Output of a DFT surrogate for real and hypothetical materials (not first-principles results).

Task: estimate the ML-r2SCAN result for amorphous Al36La33Si31 oxide (remark: a learned potential made the glass).
Answer: estimated gap with tail states 4.38 eV

Q: What does ML-r2SCAN give for a-Si₀.₆₂Ta₀.₃Ti₀.₀₈OxNy (N/(N+O) = 0.28) (remark: a learned potential made the glass)?
A: The formation energy is -2.32 eV/atom.

Task: estimate the ML-r2SCAN result for crystalline Hf₃WC₄/a-Al₂O₃, with 4.5 O/nm² at the interface (remark: a learned potential made the glass; this method failed a lab check).
Answer: effective work function 3.89 eV

Task: estimate the ML-r2SCAN result for K₅Ba₂Dy₆In₃Te₆ (P1, no. 1) (remark: 4f levels left out).
Answer: estimated band gap 0.05 eV

Q: What does ML-HSE06 give for Sc2TeS (R3m)?
A: The estimated band gap is 0.00 eV.

Task: estimate the ML-r2SCAN result for Sr9CaNb3W2O24 (Pmc21).
Answer: formation energy -3.06 eV per atom

Q: What does ML-r2SCAN+rVV10 with HSE06 band edges give for Zn(0001) on GaN(10−10) (wurtzite structure)?
A: The electron barrier is 1.17 eV.

Task: estimate the ML-r2SCAN with HSE06's shift result for amorphous Si28Ge5Se67 (remark: a learned potential made the glass; this method failed a lab check).
Answer: estimated Tauc gap 2.23 eV

Q: What does ML-r2SCAN with HSE06 band edges give for ScIn3 on Si(110), with segregated Ga (remark: this method failed a lab check)?
A: The electron barrier is 0.49 eV.

Q: What does ML-r2SCAN+rVV10 give for a-Zn₀.₇₇P₀.₂Hf₀.₀₃O₁.₃₃ (remark: a learned potential made the glass)?
A: The density is 4.97 g/cm³.

Task: estimate the ML-r2SCAN with HSE06 band edges result for La2Ni3 on O-terminated diamond(111) (remark: this method failed a lab check).
Answer: electron barrier 4.20 eV

Task: estimate the ML-r2SCAN and r2SCAN+rVV10 result for Cd₅OS₄ (I4̄m2, no. 119).
Answer: static dielectric constant 9.7

Task: estimate the ML-r2SCAN+rVV10 result for K₂SiF₆(111)/In₆WO₁₂(0001) (remark: this method failed a lab check).
Answer: work of separation 0.33 J/m²

Task: estimate the ML-r2SCAN result for Lu3TaNb2O12 (C2/c).
Answer: formation energy -3.46 eV per atom

Task: estimate the ML-HSE06 on a learned potential's paths result for V_Nd migration in NdMoO₄Cl (Pbam, no. 55) (ion charge: 2, path: the easiest).
Answer: migration barrier 2.25 eV

Q: What does ML-r2SCAN give for Ba11As2P2Se5 (R32)?
A: The formation energy is -1.83 eV per atom.

Task: estimate the ML-r2SCAN result for a-Al₀.₅₆Si₀.₄₄OxNy (N/(N+O) = 0.31) (remark: a learned potential made the glass).
Answer: static dielectric constant 7.8

Task: estimate the ML-r2SCAN+rVV10 with HSE06 band edges result for Y replacing Cd in HgCdTeSe (R3m, no. 160) (remark: further charges may be stable).
Answer: transition level above valence band (+1/0) 0.35 eV

Q: What does ML-r2SCAN give for Cs₅Au₄I (P2, no. 3)?
A: The hole mass is 0.73 m_e.

Q: What does ML-HSE06 give for Nb replacing Hf in hafnium oxysulfide (P2₁3, no. 198) (remark: further charges may be stable)?
A: The transition level above valence band (+1/0) is 2.00 eV.

Task: estimate the ML-r2SCAN with HSE06 band edges result for a vacancy on the F sublattice in CaMn₄F₁₄ (P222₁, no. 17) (in the growth limit that most favours this defect) (remark: further charges may be stable).
Answer: formation energy with Fermi level in mid gap 0.69 eV

Q: What does ML-r2SCAN+rVV10 give for Cu₂GeSe₃(010)/BaPdS₂(110) (remark: this method failed a lab check)?
A: The work of separation is 0.53 J/m².

Task: estimate the ML-HSE06 result for CeLuMo12IrO39 (F222).
Answer: estimated band gap 0.92 eV

Task: estimate the ML-r2SCAN result for the (100) face of ScCrSb₂O₈ (Imm2, no. 44).
Answer: surface energy 1.13 J/m²

Task: estimate the ML-r2SCAN result for the (21-30) surface of KTl11Rh6F36 (P3).
Answer: surface energy 0.28 J/m²

Task: estimate the ML-r2SCAN+rVV10 result for WP₂Se₇ (P1̄, no. 2).
Answer: hole mass 2.52 m_e

Q: What does ML-r2SCAN+rVV10 give for the Zn–Ca antisite pair in CaZnTe₂ (I4̄2d, no. 122) (charge: 0)?
A: The energy to exchange two nearby atoms is 0.79 eV.

Q: What does ML-r2SCAN+U give for a neutral vacancy on the O sublattice in Li₄CoO₃ (Cc, no. 9) (under oxygen-rich conditions)?
A: The formation energy is 5.59 eV.

Q: What does ML-r2SCAN, quasi-harmonic to first order give for Tm₃RhO (Cmcm, no. 63)?
A: The mean linear thermal expansion at 300 K by r2SCAN is 11.6 10⁻⁶/K.

Task: estimate the ML-r2SCAN, quasi-harmonic to first order result for CuScO2 (Pmmn).
Answer: mean linear thermal expansion at 300 K by r2SCAN 4.3 10⁻⁶/K

Q: What does ML-r2SCAN give for crystalline TaHfN₂/a-ZrO₂ (remark: a learned potential made the glass)?
A: The unrelaxed work of separation is 1.39 J/m².

Task: estimate the ML-r2SCAN+rVV10 result for dilute-limit Sn incorporation in elemental antimony (R3̄m, no. 166).
Answer: heat of solution from its element 0.05 eV